Surrogate-model predictions for known or invented materials (not simulated directly)

Task: estimate the ML-r²SCAN+rVV10 result for one magnesium and one cadmium atom with their lattice sites swapped in Mg3CdS4 in I4/mmm, tetragonal (charge: 0).
Answer: formation energy of a pair of neighbouring anti-site defects -0.32 eV